Estimates, from a fitted model

Columns: ML-estimated band gap [eV]; ML-estimated Debye temperature [K]; ML-estimated volume per atom V₀ [Å³]; ML-estimated highest optical phonon frequency [meV]
Ba2Si1.5P1.5Ag is 0.73 267 27 51.2
NiSe0.8S1.2 is 0.27 354 16.4 53.4
CdBBrO2 is 4.2 270 15.3 167
IrMnLa2O6 is 0.54 342 12.7 78.4
NdAgC2O6 is 4.2 333 12.4 193
K6Ta2.35Nb1.65S25 is 2.0 208 25 65.6
Sr2GdAlSe5 is 2.6 230 27 43.7
AsC3Na is 2.5 273 17.0 192
Zr2KSbS6 is 1.8 234 25 48.2
PbBr1.8I0.2 [Pnma] is 3.4 111 31 18.9
Ga0.9Cu0.1S is 2.2 303 21 48.3
CdS0.4O0.6 is 1.8 229 18.7 56.2
LiNa3Ru2O6 is 0.22 431 10.7 80.8
Ta3CsSi2O12 is 4.4 433 14.1 147
Ca1.2Sr1.8Ir2O7 is 0.18 364 12.8 84.8
K1.2Rb0.8O is 2.7 238 22 30.5